Estimated by a model fitted to DFT

| Compound | Space group | Case | Functional | Result |
|---|---|---|---|---|
| Cu2O | Pn-3m | Al interstitial [+3], cuprite | ML-r2SCAN | migration energy 0.77 eV |
| Si3N4 | P63/m | +3 state of Sb on interstitial sites, β-phase | ML-estimated HSE06 | rate-limiting migration barrier 0.37 eV |
| Al2O3 | - | +1 state of As_i, θ-phase | ML-HSE06 | migration barrier 0.56 eV |
| In2O3 | Ia-3 | Se_i(+2), bixbyite | surrogate r2SCAN | kinetic barrier to long-range diffusion 1.34 eV |
| BeO | P63mc | migration of interstitial Zr, wurtzite, charge 0 | ML-estimated r2SCAN | activation energy for migration 1.8 eV |
| MgO | Fm-3m | interstitially diffusing Br with charge +3, rock-salt | ML-predicted HSE06 | activation energy for migration 2.38 eV |
| CaF2 | - | S_F-V_F pair carrying total charge 0, fluorite-type | ML-predicted r2SCAN | diffusion barrier 1.74 eV |
| ZrN | Fm-3m | Sn_N bound to a nearest-neighbour N vacancy, rock-salt | ML-r2SCAN | migration barrier 4.38 eV |
| ZrO2 | P42/nmc | +2 state of interstitially diffusing Ti, tetragonal | ML-estimated HSE06 | migration enthalpy 2.08 eV |
| GeO2 | P3121 | C migration by the vacancy mechanism, α-quartz, on O's site, paired with a vacancy of O, charge 0 | surrogate HSE06 | migration barrier 3.14 eV |
| TiO2 | I41/amd | Ni migration by the vacancy mechanism, anatase, on Ti's site, paired with a vacancy of Ti, charge +2 | ML-r2SCAN | migration enthalpy 2.45 eV |
| GaN | - | Zr interstitial, q = +4, wurtzite | estimated HSE06 | long-range migration barrier 1.82 eV |
| wurtzite AlN | - | +2 state of mobile interstitial Co | ML-predicted HSE06 | energy barrier for diffusion (excluding formation) 1.63 eV |
| Y2O3 | Ia-3 | lutetium migration by the interstitial mechanism, bixbyite, charge +3 | surrogate r2SCAN | migration barrier 1.94 eV |
| rhombohedral LaAlO3 | - | 0 state of Pt in interstitial configuration | ML-estimated r2SCAN | hopping barrier for long-range diffusion 1.44 eV |
| diamond | - | C-site Se with an adjacent C vacancy with charge -1 | estimated r2SCAN | migration barrier 8.73 eV |
| LiTaO3 | R3c | migration of interstitial germanium, rhombohedral, charge +2 | surrogate HSE06 | migration enthalpy 1.56 eV |
| Ru | P63/mmc | sulfur hopping via vacancies, hcp, on Ru's site, paired with a vacancy of Ru | estimated r2SCAN | diffusion barrier 1.76 eV |
| ZnSe | F-43m | interstitially diffusing P in charge state +1, zinc-blende | surrogate r2SCAN | migration enthalpy 0.72 eV |
| BAs | - | interstitial Se atom with charge +2, zinc-blende | estimated r2SCAN | migration energy 1.96 eV |
| 4H-SiC | - | Nb_C bound to a nearest-neighbour C vacancy in charge state +1 | ML-predicted r2SCAN | migration barrier 5.47 eV |
| wurtzite ZnO | - | Ni interstitial, q = 0 | estimated r2SCAN | migration enthalpy 0.74 eV |
| WS2 | P63/mmc | +1 state of Cl on interstitial sites, bulk 2H | surrogate HSE06 | rate-limiting migration barrier 0.95 eV |
| zinc-blende ZnS | - | substitutional La on the Zn sublattice diffusing with a Zn vacancy with charge -1 | estimated r2SCAN | migration barrier 1.82 eV |